Estimates, from a fitted model

Columns: ML-estimated highest optical mode frequency [cm⁻¹]; ML-estimated Debye temperature [K]; ML-estimated linear thermal expansion coefficient [10⁻⁶ K⁻¹]; ML-estimated Young's modulus E [GPa]; ML-estimated average volume per atom [Å³]
CuPS2 (space group Pnma) is 490 330 11.6 75 18.35
NaCd4N3 is 440 280 17.6 95 15.46
AgTeNF4 is 970 160 27.2 20.7 15.53
Ga3Fe2 is 300 370 16.7 153 13.90
Na4Mg7V6O24 is 920 570 12.1 132 11.63
ZrTe4.9Se0.1 is 230 150 13.8 32.0 32.6
MgCr2TeO12 is 1000 330 13.9 51 15.52
LiBr0.8Cl0.2 is 210 280 47.9 41.3 20.3